Values estimated by a neural network.

Task: estimate the ML-r²SCAN result for Al2CoNi8Pd5 (R3m).
Answer: plasma frequency 4.52 eV

Q: What does an ML model of a dielectric-dependent hybrid with spin–orbit coupling give for the β-In0.25Ga1.75O3–β-AlIn0.25Ga0.75O3 heterointerface, (−201) orientation, at the in-plane lattice constant of β-Ga2O3 (remark: this method failed a lab check)?
A: The ΔE_c (β-AlIn0.25Ga0.75O3 relative to β-In0.25Ga1.75O3) is 0.66 eV.

Q: What does ML-r2SCAN+U give for VSb2SeO6 (No. 71) (remark: without LO-TO splitting)?
A: The ω_max(Γ) is 801 1/cm.

Q: What does ML-HSE06 give for the (110) surface of GaAlSb2 (No. 122) (from the bulk band edges)?
A: The ionization potential is 5.00 eV.

Q: What does ML-r²SCAN give for the (100) surface of CrPSe (No. 198) (from the bulk band edges)?
A: The ionization potential is 5.46 eV.

Task: estimate the ML-HSE06 with spin–orbit coupling result for the Al0.125Ga0.875As–germanium heterointerface, (001) orientation, at the in-plane lattice constant of GaAs (remark: this method failed a lab check).
Answer: ΔE_v (Al0.125Ga0.875As relative to Ge) -0.65 eV

Task: estimate the ML-r2SCAN with HSE06 band edges result for Ho replacing Lu (Ho_Lu) in C-type Lu2Si2O7 (growth conditions giving the lowest defect formation energy) (remark: further charges may be stable).
Answer: E_form (E_F at midgap) 0.01 eV

Q: What does ML-HSE06 give for NaSbO(O2) (No. 12)?
A: The estimated bandgap is 4.18 eV.

Task: estimate the ML-r²SCAN result for the (100) surface of TiSi4C5 (No. 119).
Answer: surface energy σ 2.89 J/m^2

Task: estimate the ML-r²SCAN result for Fr4HfS4 (No. 121).
Answer: high-frequency dielectric constant ε_∞ (r2SCAN) 3.51

Q: What does an ML model of a dielectric-dependent hybrid with spin–orbit coupling give for the Ba0.5Pb0.5SnO3–sodium antimonate heterointerface, (001) orientation, at the in-plane lattice constant of LaInO3 (remark: this method failed a lab check)?
A: The ΔE_c (NaSbO3 relative to Ba0.5Pb0.5SnO3) is -1.03 eV.

Q: What does ML-r²SCAN give for Sc3Mo4O16F (No. 53) (remark: without LO-TO splitting)?
A: The ω_max(Γ) is 1012 1/cm.

Task: estimate the ML-HSE06 result for BaPb2P2 (No. 166).
Answer: estimated bandgap 0.39 eV

Task: estimate the ML-r2SCAN with HSE06 band edges result for an In vacancy (V_In) in BaIn2HfF8 (No. 10) (growth conditions giving the lowest defect formation energy) (remark: further charges may be stable).
Answer: E_form (E_F at midgap) -0.16 eV

Task: estimate the ML model of a dielectric-dependent hybrid with spin–orbit coupling result for PbZr0.25Sn0.75O3/BaSnO3 on Sr0.5Pb0.5Zr0.25Hf0.75O3(001) (remark: this method failed a lab check).
Answer: ΔE_c (BaSnO3 relative to PbZr0.25Sn0.75O3) -1.51 eV

Q: What does ML-RPBE give for the (11-3) surface of IrCu7Zn4 (No. 2)?
A: The E_ad of N using RPBE is 0.74 eV.

Task: estimate the ML-r²SCAN result for Zr15MoO32 (No. 1).
Answer: K_0 204 GPa

Q: What does ML-HSE06 give for AcClO5 (No. 3)?
A: The estimated bandgap is 6.09 eV.

Task: estimate the ML-r2SCAN with hybrid band edges result for a-NbO1.52N0.65 deposited on gallium nitride (remark: a learned potential made the glass; this method failed a lab check).
Answer: conduction band offset (barrier for electrons) 0.18 eV

Task: estimate the ML-HSE06 with spin–orbit coupling result for the In0.3125Ga0.6875As–AlAs0.625Sb0.375 heterointerface, (001) orientation, at the in-plane lattice constant of In0.375Al0.625As (remark: this method failed a lab check).
Answer: ΔE_c (AlAs0.625Sb0.375 relative to In0.3125Ga0.6875As) 0.73 eV

Task: estimate the ML-r²SCAN result for the Ge_Hf–Hf_Ge double antisite in Hf5Zr2V2Ge7 (No. 2) (charge: 0).
Answer: defect formation energy E_form of a closely spaced antisite pair 4.04 eV

Q: What does ML-r²SCAN give for GdAl13 (Fm-3c)?
A: The electrical resistivity at 300 K is 26.5 μΩ·cm.

Q: What does ML-r2SCAN+rVV10 with HSE06 band edges give for Pa-3 PtP2(100) on Pbca PdSe2(001)?
A: The ΔE_v (PtP2 relative to PdSe2) is -0.53 eV.

Task: estimate the ML-r²SCAN result for AgAuGa2Se4 (No. 82).
Answer: high-frequency dielectric constant ε_∞ (r2SCAN) 9.9